Estimated by a model fitted to DFT

crystal, functional, remark, work of separation [J/m²]
I4/mmm In(110) on P-6m2 NbN(10-10), surrogate r2SCAN+rVV10, -, 1.17
I4/mcm Nb5Ge3(101) on Pna21 MgGeN2(010), surrogate r2SCAN+rVV10, this method failed a lab check: work of separation, 2.74
orthorhombic Cd2GeAs4 (100) grown on rhombohedral YI3 (0001), surrogate r2SCAN+rVV10, -, 0.22
hexagonal YGa2 (0001) grown on trigonal CaMg2Bi2 (0001), surrogate r2SCAN+rVV10, this method failed a lab check: work of separation, 1.43
P63/mmc Dy(10-11) on I4/m Ta4N5(001), surrogate r2SCAN+rVV10, -, 3.01
cubic ZrRh3 (100) grown on orthorhombic AlInN2 (010) [wurtzite (10-10)], surrogate r2SCAN+rVV10, this method failed a lab check: work of separation, 3
zinc-blende AlSb (111)B grown on hexagonal CdSe (0001)B, surrogate r2SCAN+rVV10, -, 1.05
bcc Nb (111) grown on trigonal Nd2O2S (0001), surrogate r2SCAN+rVV10, this method failed a lab check: work of separation, 1.91
F-43m BeSe(110) on Ia-3 Sc2O3(110), surrogate r2SCAN+rVV10, -, 1.8
I4/mcm Cr5B3(101) on Fm-3m Pt(100), surrogate r2SCAN+rVV10, -, 5.61
tetragonal NbAs (101) grown on hexagonal CaIn2P2 (0001), surrogate r2SCAN+rVV10, this method failed a lab check: work of separation, 1.79
hexagonal Cr2AlC (0001) grown on monoclinic MoO2 (10-1), surrogate r2SCAN+rVV10, -, 3.63